{"formula": "non-crystalline B₂₂Co₆₅Ta₁₃", "xc": "ML-r2SCAN", "remark": "a learned potential made the glass", "formation energy relative to the pure elements [eV per atom]": 0.0}
{"formula": "amorphous Hf57Al25Lu14Si4 oxide", "xc": "ML-r2SCAN+rVV10", "remark": "a learned potential made the glass", "formation energy relative to the pure elements [eV per atom]": -3.6}